# Predictions of a model fitted to DFT for real and hypothetical materials (not first-principles results)

According to ML-HSE06, Ra2OsO5(OH) (Cm) has a predicted E_gap of 1.5 eV.
At the ML-r²SCAN level, a Mg3Nb gate electrode on amorphous SiO2 (remark: a learned potential made the glass) shows an ideal work of separation with unrelaxed surfaces of 1.1 J/m².